Within ML-r2SCAN+rVV10, the (100) surface of Ca3AlAs3 [Cmce] (from the bulk band edges) is found to have an ionization potential of 3.91 eV.

Within ML-r2SCAN+rVV10, the (100) surface of RbF·2H2O [Pmc21] (from the bulk band edges) is found to have an ionization potential of 6.65 eV.

Within ML-DFT-r2SCAN, the (001) surface of GaCrS3 [C2/c] (from the bulk band edges) is found to have an ionization potential of 6.11 eV.

Within ML-DFT-HSE06, the (11-1) surface of RuP2 [P21/c] (from the bulk band edges) is found to have an ionization potential of 5.48 eV.

Within ML-DFT-r2SCAN, the (001) surface of Pa3Mn3AgSn2S12 [P-1] (from the bulk band edges) is found to have an ionization potential of 4.86 eV.

The (10-1) surface of FeNbO3F [P21/m] (from the bulk band edges) was studied in ML-r2SCAN+U, where its ionization potential equals 5.71 eV.

Within ML-DFT-r2SCAN, the (110) surface of Mn2TeO6 [Cmce] (from the bulk band edges) is found to have an ionization potential of 6.78 eV.

Within ML-r2SCAN+rVV10, the (100) surface of Ca4BiPO [I4mm] (from the bulk band edges) is found to have an ionization potential of 3.49 eV.

Within ML-DFT-HSE06, the (0001) surface of Cu3GeNb3O11 [R-3c] (from the bulk band edges) is found to have an ionization potential of 6.62 eV.

The (10-10) surface of LaMg3N3 [P63/mmc] (from the bulk band edges) was studied in ML-DFT-r2SCAN, where its ionization potential equals 3.09 eV.

Within ML-DFT-r2SCAN, the (100) surface of SrCu3O4 [Pm-3n] (from the bulk band edges) is found to have an ionization potential of 2.57 eV.

The (311) surface of CdZrF6 [Fm-3m] (from the bulk band edges) was studied in ML-DFT-r2SCAN, where its ionization potential equals 10.33 eV.

Within ML-r2SCAN+rVV10, the (-111) surface of Na2In10Sb9P7 [P-1] (from the bulk band edges) is found to have an ionization potential of 4.64 eV.

The (011) surface of C11H12O5 [P1] (from the bulk band edges) was studied in ML-r2SCAN+rVV10, where its ionization potential equals 5.83 eV.

Within ML-DFT-r2SCAN, the (001) surface of RbSO3F [P21/c] (from the bulk band edges) is found to have an ionization potential of 7.49 eV.

The (10-11) surface of Sr3Mg3P4N4 [P-3] (from the bulk band edges) was studied in ML-r2SCAN+rVV10, where its ionization potential equals 3.01 eV.